Formula & Space group & Functional & Static relative permittivity \\
\hline
PbB$_2$S$_4$O$_{16}$ & P2$_1$/c & ML-r2SCAN+U and HSE06 & 8.4 \\